Calculated results with some random noise added

compound	space group	case	theory	complex binding energy (positive means attraction) for N_{O}^× + Cu_{i}^• → (N_{O}-Cu_{i})^• [eV]
alpha-Al2O3	R-3c	N on O's site next to interstitial Cu	approximate hybrid DFT (HSE06)	2.05